# Surrogate-model predictions for materials that may not exist

Re deposited on β-Ga2O3(100) was studied in ML-r2SCAN with HSE06 band edges (remark: this method failed a lab check), where its electron barrier equals 0.4 eV.
Within ML-DFT (r2SCAN), crystalline PtNb on top of amorphous ZrO2, with 7 interfacial O atoms per nm² (remark: a learned potential made the glass; this method failed a lab check) is found to have an effective work function of 4.5 eV.